Surrogate-model predictions for real and hypothetical materials (not simulated directly):

Formula; Functional; Remark; Contact angle [degrees]
Ti-ended calcium titanate (010) (orthorhombic perovskite type)–palladium(111) interface; ML-r2SCAN+rVV10; this method failed a lab check; 105
beryllium oxide (11−20) (wurtzite type)–titanium(0001) interface; ML-r2SCAN+rVV10; this method failed a lab check; 111
CuZn(110) on Sn-ended CaSnO3(010) (orthorhombic perovskite structure); ML-r2SCAN+rVV10; this method failed a lab check; 91
Si-ended ruthenium monosilicide (111) (caesium chloride type)–platinum(001) interface; ML-r2SCAN+rVV10; this method failed a lab check; 50